1. In$_x$Ga$_{1-x}$As (x = 0.375)–AlAs$_{1-x}$Sb$_x$ (x = 0.5625) heterointerface, pseudomorphic on InP(001): ML-HSE06 + SOC estimated bandgap of AlAs$_{0.4375}$Sb$_{0.5625}$ 1.48 eV
2. Si$_{0.15625}$Ge$_{0.8125}$Sn$_{0.03125}$–Ge heterointerface, pseudomorphic on Si$_{0.6875}$Ge$_{0.3125}$(001): ML-HSE06 + SOC estimated bandgap of Ge 0.583 eV